Surrogate-model predictions

| formula | symmetry | case | theory | remark | result |
|---|---|---|---|---|---|
| HfO2 | P21/c | chromium migration by the interstitial mechanism, monoclinic, charge +1 | surrogate r2SCAN | - | diffusion barrier 2.92 eV |
| θ-Al2O3 | - | mobile interstitial Sc in the +3 charge state | ML-estimated r2SCAN | - | migration barrier 1.1 eV |
| monoclinic ZrO2 | - | Cr_i carrying total charge 0 | ML-estimated r2SCAN | - | kinetic barrier to long-range diffusion 2.48 eV |
| rutile TiO2 | - | interstitially diffusing Au carrying total charge -1 | ML-estimated r2SCAN | - | activation energy for migration 1.19 eV |
| bixbyite In2O3 | - | Mg at a site normally held by In with Te on the O sublattice as its nearest neighbour | ML-HSE06 | shallow levels aren't counted | transition level above valence band (+5/+3) 0.98 eV |
| silicon | - | Cr at a site normally held by Si next to the F_i defect | surrogate HSE06 | - | binding energy evaluated at the valence band's top 0.2 eV |
| 4H-SiC | - | first-neighbour pair formed by one Li atom in place of a host Si atom and a single H interstitial | ML-HSE06 | - | binding energy in the neutral charge state 4.11 eV |
| wurtzite GaN | P63mc | sodium on the gallium site paired with an extra, interstitial hydrogen atom | ML-estimated HSE06 | - | binding energy for Na_Ga(0) + H_i(+1) → Na_Ga–H_i(+1) 1.41 eV |